Machine-learning estimates, not calculations

theta-Al2O3 (C2/m), Cd on Al's site next to interstitial Na / estimated HSE06 hybrid DFT (remark: shallow levels aren't counted) / transition level above valence band (0/-2): 6.51 eV
diamond cubic Si (Fd-3m), interstitial C next to interstitial Ni / ML-estimated HSE06 hybrid DFT (remark: shallow levels aren't counted) / transition level above valence band (0/-1): 0.98 eV